Calculated results with some random noise added

When As on N's site next to Cd on Ga's site in wurtzite GaN (P63mc) is calculated with approximate HSE (remark: As_N–Cd_Ga can rearrange into a lower defect), the (0/-) acceptor level above the valence band is 1.42 eV.
When the B–P complex (BSi–PSi) in alpha-quartz SiO2 (P3_221) is calculated with approximate HSE, the pairing energy (neutral pair from neutral constituents, positive means attraction) is 6.02 eV.
We ran approximate HSE on the Ga–Zn complex (GaAl–ZnAl) in sapphire (Al2O3) and found that its (0/-) acceptor level above the valence band is 0.87 eV.
We ran approximate HSE on the Nb–S complex (NbHf–SO) in m-HfO2 (remark: a level of Nb_Hf–S_O may be missing) and found that its pairing energy (neutral pair from neutral constituents, positive means attraction) is 0.23 eV.
When the N–vacancy complex (NSi–VSi) in Si is calculated with approximate HSE, the pairing energy ((N_{Si}–V_{Si})^{×} from N_{Si}^{×} + V_{Si}^{×}, positive means attraction) is 2.16 eV.
When N on O's site next to N on O's site in hexagonal La2O3 (P-3m1) is calculated with approximate HSE (remark: a level of N_O–N_O may be missing), the pairing energy ((N_{O}–N_{O})′′ from N_{O}′ + N_{O}′, positive means attraction) is -0.36 eV.
We ran approximate HSE on N on C's site next to a vacancy of Si in 3C-SiC (F-43m) (remark: v_Si can rearrange into a lower defect) and found that its pairing energy ((N_{C}–V_{Si})′ from N_{C}^{•} + V_{Si}′ + e⁻, positive means attraction) is 2.08 eV.
When the Y–Zn complex (YAl–ZnAl) in AlN is calculated with approximate HSE, the (+/0) donor level above the valence band is 0.33 eV.
We ran approximate HSE on As on Ge's site next to interstitial O in diamond-cubic Ge (Fd-3m) and found that its pairing energy ((As_{Ge}–O_{i})^{•} from As_{Ge}^{•} + O_{i}^{×}, positive means attraction) is 0.14 eV.
When Ti substituting for Hf (TiHf) in ordered Hf0.5Zr0.5O2 (Pc) (long-range-ordered alloy) is calculated with approximate HSE (remark: the host may rearrange around Ti_Hf(+2)), the (2+/+) double donor level above the valence band is 0.41 eV.
We ran approximate HSE on the N–vacancy complex (NO–VGa) in beta-Ga2O3 (remark: N_O–v_Ga(-4) may not be converged; N_O–v_Ga can rearrange into a lower defect) and found that its (3-/4-) transition level above the valence band is 3.61 eV.
We ran approximate HSE on the Ti–vacancy complex (TiZr–VZr) in monoclinic ZrO2 (P2_1/c) (remark: the host may rearrange around Ti_Zr–v_Zr(-2); Ti_Zr–v_Zr can rearrange into a lower defect; the host may rearrange around v_Zr(-2); v_Zr can rearrange into a lower defect) and found that its pairing energy ((Ti_{Zr}–V_{Zr})′′ from Ti_{Zr}^{×} + V_{Zr}′′, positive means attraction) is 0.42 eV.
We ran approximate HSE on the Al–vacancy complex (AlZn–VZn) in InGaZnO4 (P2/m) (long-range-ordered alloy) and found that its pairing energy (EF at the CBM, positive means attraction) is 0.99 eV.